Neural-network predictions (not simulated directly)

Task: estimate the ML-r2SCAN result for CuTaO3 (P2_1/c, #14).
Answer: ΔE(VB1–VB2) 0.00 eV

Task: estimate the ML-r2SCAN result for Na2YHfScS6 (C2/m, #12).
Answer: ΔE(VB1–VB2) 0.00 eV

Task: estimate the ML-r2SCAN+rVV10 result for NbReTe4 (Pmma, #51).
Answer: ΔE(VB1–VB2) 0.03 eV

Task: estimate the ML-r2SCAN result for Cu3ScO6 (P63mc).
Answer: ΔE(VB1–VB2) 0.00 eV

Q: What does ML-r2SCAN+rVV10 give for C10H12N2O4Be (P2/c, #13)?
A: The ΔE(VB1–VB2) is 0.00 eV.

Task: estimate the ML-r2SCAN+rVV10 result for B20H22Br2I2N8O4Se2 (P-1, #2).
Answer: ΔE(VB1–VB2) 0.23 eV

Q: What does ML-r2SCAN give for CaAg2O4 (Pbcm, #57)?
A: The ΔE(VB1–VB2) is 0.00 eV.

Q: What does ML-r2SCAN+rVV10 give for C10H8Br2MnO2 (C2/c, #15)?
A: The ΔE(VB1–VB2) is 0.00 eV.

Task: estimate the ML-r2SCAN result for AlNbO4 (aluminum orthoniobate) (Pnc2, #30).
Answer: ΔE(VB1–VB2) 0.13 eV

Task: estimate the ML-r2SCAN result for Zn2SnGeAs4 (I-4, #82).
Answer: ΔE(VB1–VB2) 0.00 eV

Q: What does ML-r2SCAN+rVV10 give for C5Zn6O4 (P-1, #2)?
A: The ΔE(VB1–VB2) is 0.29 eV.

Q: What does ML-r2SCAN+rVV10 give for Sn5H7BrO2Pd (P-1)?
A: The ΔE(VB1–VB2) is 0.25 eV.